Surrogate-model predictions

| crystal | method | remark | work of separation [J/m²] |
|---|---|---|---|
| Mg-terminated potassium magnesium fluoride (001) (cubic perovskite type)–Cu₃Au(111) interface | ML-r2SCAN+rVV10 | this method failed a lab check: a work of adhesion's change between two substrates | 0.51 |